Formula	Functional	Remark	Electron barrier [eV]
VB2 on a Ge(110) substrate	ML-r2SCAN with HSE06 band edges	this method failed a lab check	0.51